# Properties predicted by machine learning for real and hypothetical materials (not simulated directly)

At the ML-r²SCAN level, Hf6Ga3Cu9As5C4 (P4/mmm) shows an interband ε2 (1.5 eV) of 22.9. According to ML-r²SCAN, orthorhombic Ag₂Ti₃TeS₆ (#38) has an interband ε2 (1.5 eV) of 15.4.